{"compound": "cubic barium oxide (100) with an orthorhombic copper monotelluride (001) overlayer", "method": "ML-r2SCAN+rVV10", "remark": "this method failed a lab check", "work of separation W_sep [J/m2]": 0.4}